Rough figures, taken from calculations and perturbed at random

When a nearest-neighbor pair of a vacant C site and a P_C substitution in 4H-SiC (P63mc) is calculated with approximate HSE06, the E_C − ε(+3/+2) is 3.08 eV. When a nearest-neighbor pair of B on the Si site and B at a Si site in beta-Si3N4 (P63/m) is calculated with approximate HSE06, the transition level below conduction band (-1/-2) is 2.99 eV. When the Sc_Al-V_N pair in wurtzite AlN is calculated with approximate HSE06, the +3/+2 transition level relative to the CBM (downward) is 5.12 eV.